Surrogate-model predictions

1. VIr₃(100)/AlGa₃N₄(010) [wurtzite (11-20)] interface: surrogate r2SCAN+rVV10 (remark: this method failed a lab check: work of separation) work per unit area to separate the interface into two free surfaces 4.19 J/m2